Estimated by a model fitted to DFT

monoclinic MoO2(010) on CuGaS2(103) / ML-predicted r²SCAN+rVV10 (remark: this method failed a lab check: work of separation) / work of separation: 0.92 J/m²
ScPO4(100) covered by Hf(0001) / ML-predicted r²SCAN+rVV10 (remark: this method failed a lab check: a work of adhesion's change between two substrates) / work of separation: 1.32 J/m²
HfB2(0001) on Ir(111) / ML-predicted r²SCAN+rVV10 / work of separation: 6.34 J/m²
ScRh3(111) on ThIr5(0001) / ML-predicted r²SCAN+rVV10 / work of separation: 5.06 J/m²